Surrogate-model predictions

Within ML-estimated r2SCAN, diffusion of the I_W-V_W complex in bcc tungsten (Im-3m, no. 229) is found to have a migration barrier of 2.17 eV.
A Cu interstitial adjacent to substitutional W on the Ca site in CaF2 (calcium fluoride) (Fm-3m, no. 225) was studied in ML-estimated HSE06 (remark: shallow levels aren't counted), where its transition level ε(+2/+3) measured from the VBM equals 4.76 eV.
Substitutional Cu on the In site adjacent to substitutional Ba on the In site in c-indium oxide was studied in ML-estimated HSE06 (remark: shallow levels aren't counted), where its transition level ε(−3/−2) measured from the VBM equals 2.35 eV.
Within ML-HSE06, Ru_i migration in ordered zinc-blende InGaAs2 (P-4m2, no. 115) (+2 charge state) is found to have a migration barrier of 0.97 eV.
Within estimated HSE06, substitutional Te on the O site adjacent to substitutional C on the O site in baddeleyite (zirconia) (remark: shallow levels aren't counted) is found to have a transition level ε(+4/+6) measured from the VBM of 2.49 eV.
Within ML-predicted HSE06, F on O's site next to Si on O's site in β-Ga2O3 (C2/m) (remark: shallow levels aren't counted) is found to have a transition level ε(−1/+1) measured from the VBM of 3.14 eV.
Diffusion of the Pd_N-V_N complex in rock-salt titanium nitride (Fm-3m, no. 225) was studied in ML-estimated r2SCAN, where its migration barrier equals 3.35 eV.
A Cu interstitial adjacent to substitutional Zr on the Ti site in rutile (titanium dioxide) was studied in ML-HSE06, where its association energy (Zr_Ti⁰ + Cu_i⁺¹ ⇌ (Zr_Ti-Cu_i)⁺¹, > 0 is attractive) equals -0.01 eV.
Y_i migration in 4H-silicon carbide (P6_3mc, no. 186) (+3 charge state) was studied in ML-predicted r2SCAN, where its migration barrier equals 2.16 eV.
Within ML-predicted HSE06, a Na interstitial adjacent to a Cr interstitial in InGaZnO4 (IGZO) (P2/m, no. 10) (an ordered alloy) is found to have an association energy (Cr_i⁰ + Na_i⁺¹ ⇌ (Cr_i-Na_i)⁺¹, > 0 is attractive) of 0.26 eV.
Within ML-estimated HSE06, substitutional P on the Zn site adjacent to substitutional Mo on the Zn site in cubic zinc sulfide is found to have an association energy (Mo_Zn⁰ + P_Zn⁻¹ ⇌ (Mo_Zn-P_Zn)⁻¹, > 0 is attractive) of 0.55 eV.
Within ML-predicted HSE06, Ca on Al's site next to Zr on Al's site in zinc-blende AlAs (F-43m) is found to have an association energy (neutral pair from neutral constituents, > 0 is attractive) of 1.96 eV.
Within ML-HSE06, a F interstitial adjacent to substitutional Sr on the Al site in corundum (alumina) (remark: shallow levels aren't counted) is found to have a transition level ε(+1/+2) measured from the VBM of 0.36 eV.
Ga on P's site next to a vacancy of In in zinc-blende InP (F-43m) was studied in ML-predicted HSE06, where its association energy (Ga_P⁺² + V_In⁰ ⇌ (Ga_P-V_In)⁺², > 0 is attractive) equals 3.56 eV.
Li on Zr's site next to a vacancy of O in HfZrO4 (Pc) (an ordered alloy) was studied in ML-estimated HSE06 (remark: shallow levels aren't counted), where its transition level ε(−1/+1) measured from the VBM equals 1.34 eV.
Within ML-predicted HSE06, a F interstitial adjacent to a Co interstitial in alpha-gallium nitride is found to have an association energy (Co_i⁺¹ + F_i⁻¹ ⇌ (Co_i-F_i)⁰, > 0 is attractive) of 0.9 eV.
Diffusion of the C_O-V_O complex in rutile germanium dioxide (P4_2/mnm, no. 136) (neutral) was studied in surrogate HSE06, where its migration barrier equals 2.9 eV.
Within ML-HSE06, Se on Ge's site next to interstitial Li in diamond-cubic Ge (Fd-3m) (remark: shallow levels aren't counted) is found to have a transition level ε(+1/+3) measured from the VBM of 0.39 eV.
Si_i migration in hexagonal lanthanum oxide (P-3m1, no. 164) (+2 charge state) was studied in surrogate r2SCAN, where its migration barrier equals 1.62 eV.
Within ML-estimated HSE06, Br migration by the interstitial mechanism in LiTaO3 (R3c) (rhombohedral, charge +1) is found to have a migration barrier of 1.39 eV.
Within estimated r2SCAN, Ga_i migration in orthorhombic yttrium fluoride (Pnma, no. 62) (+3 charge state) is found to have a migration barrier of 1.56 eV.
A F interstitial adjacent to substitutional Na on the Be site in wurtzite beryllium oxide was studied in ML-HSE06 (remark: shallow levels aren't counted), where its transition level ε(−4/−2) measured from the VBM equals 9.25 eV.
As migration by the interstitial mechanism in ZnO (P63mc) (wurtzite, charge +1) was studied in ML-predicted r2SCAN, where its migration barrier equals 0.82 eV.
Within ML-estimated HSE06, a Li interstitial adjacent to substitutional Co on the Ge site in zinc-blende SiGe (an ordered alloy) is found to have an association energy (Co_Ge⁻¹ + Li_i⁺¹ ⇌ (Co_Ge-Li_i)⁰, > 0 is attractive) of 0.69 eV.
A C interstitial adjacent to substitutional C on the Cu site in Cu2O (cuprous oxide) (Pn-3m, no. 224) was studied in ML-HSE06, where its association energy (C_Cu⁰ + C_i⁻¹ ⇌ (C_Cu-C_i)⁻¹, > 0 is attractive) equals 3.1 eV.
An O interstitial adjacent to substitutional Mg on the Al site in 2H-aluminum nitride was studied in ML-estimated HSE06, where its association energy (Mg_Al⁻¹ + O_i⁻² ⇌ (Mg_Al-O_i)⁻³, > 0 is attractive) equals -0.73 eV.
Substitutional Ta on the Hf site adjacent to substitutional Mo on the Hf site in monoclinic hafnium oxide (P2_1/c, no. 14) was studied in estimated HSE06, where its association energy (Mo_Hf⁰ + Ta_Hf⁰ ⇌ (Mo_Hf-Ta_Hf)⁰, > 0 is attractive) equals 0.23 eV.
Substitutional Mg on the Si site adjacent to substitutional Fe on the Hf site in HfSiO4 (hafnium silicate) (I4_1/amd, no. 141) was studied in ML-predicted HSE06 (remark: shallow levels aren't counted), where its transition level ε(0/+1) measured from the VBM equals 0.73 eV.
Hf on Si's site next to Te on Si's site in diamond cubic Si (Fd-3m) was studied in ML-predicted HSE06, where its association energy (Hf_Si⁰ + Te_Si⁺¹ ⇌ (Hf_Si-Te_Si)⁺¹, > 0 is attractive) equals 0.48 eV.
Zn on Y's site next to a vacancy of Y in cubic Y2O3 (Ia-3) was studied in ML-predicted HSE06, where its association energy (Zn_Y⁻¹ + V_Y⁻¹ ⇌ (Zn_Y-V_Y)⁻², > 0 is attractive) equals 0.77 eV.
Diffusion of the Mg_Zr-V_Zr complex in rock-salt zirconium nitride (Fm-3m, no. 225) was studied in surrogate r2SCAN, where its migration barrier equals 3.73 eV.
Substitutional Mg adjacent to substitutional Cl in C (carbon) (Fd-3m, no. 227) was studied in ML-predicted HSE06 (remark: shallow levels aren't counted), where its transition level ε(−1/0) measured from the VBM equals 3.45 eV.